- (0 1 0) La3HfTi4Pt8 surface in Amm2: ML-PBEsol work function 3.5 eV
- Mg2Rh5B2As in P4/mbm, (110) surface: ML-r²SCAN work function 4.5 eV